| Formula | Space group | Method | Direct optical absorption coefficient α at λ = 589 nm [per μm] |
|---|---|---|---|
| K4Ti9O20 | C2 | ML-r2SCAN+U shifted to the HSE06 gap | 0.0 |
| Ca8Gd15AuO32 | C2/m | ML-r2SCAN shifted to the HSE06 gap | 0.0 |